Estimates, from a fitted model

Columns: ML-estimated static dielectric constant; ML-estimated coefficient of thermal conductivity [W/mK]; ML-estimated bandgap [electron volts]; ML-estimated bulk modulus [gigapascals]
MgH4Pb2C6Cl6O8 | 8 1.18 3.91 18.4
PrZn4Ga3O10 | 11 4.91 3.49 144
Sr2YNbLa0.0005Ce0.0155O6.032 | 29 2.57 3.91 140
Ta3BeFe3Si3O19 | 14 3.50 2.82 137
CaTi1.32Fe0.16Te0.6Co0.92O6 | 27 1.76 2.21 115
Sr2NdNbO6 | 31 1.82 3.88 131
K14Al4O13 | 8 1.64 4.27 46.5
Ba2YbNbPr0.0036Ce0.0144O6.04 | 34 3.00 3.87 137
LiPrO2 | 23 2.38 4.83 109
ZnZrTa2O8 | 26 2.28 4.42 187
KTcF4O2 | 5.7 1.33 2.93 16.0
Ti2N2O | 43 7.7 1.50 197
Cs3Sb3PbS8 | 22 0.481 1.75 18.4
HoHgO3 | 14 2.77 2.93 112
Ba2ErVO6 | 21 2.62 2.68 120
Li2BaO2 | 18 2.80 5.15 71